# ML estimates for known or invented materials (not calculations)

monolayer α-In2Se3 (octahedral In down) on ZrSiS / ML-r2SCAN+rVV10 / unrelaxed W_sep 0.33 J m⁻²